Estimated by a model fitted to DFT

Crystal, Method, Work of separation [J m-2]
ScPt(110) on top of Pa(101), ML-r²SCAN+rVV10, 3.22